Machine-learning estimates, not calculations

When Si-vacancy-assisted migration of Si-site Sn in titanium disilicide (TiSi2) [Fddd] (C54) is calculated with ML-predicted r²SCAN, the migration barrier is 1.1 eV. We ran ML-HSE06 on a defect pair of a Be substitutional and F at an interstitial site in cubic diamond (carbon) and found that its complex binding energy (> 0 is attractive) for neutral pair from neutral constituents is 3.58 eV.